Estimated by a model fitted to DFT

With surrogate HSE06, we obtain for Li at an interstitial site and one Cd atom in place of a host In atom side by side in c-In2O3 a binding energy (positive if they attract) (between neutral defects) of 2.51 eV.
With estimated HSE06, we obtain for the P_Si-Pd_Si complex in Si-I a binding energy (positive if they attract) (P_Si(+1) + Pd_Si(0) → P_Si–Pd_Si(+1)) of 0.54 eV.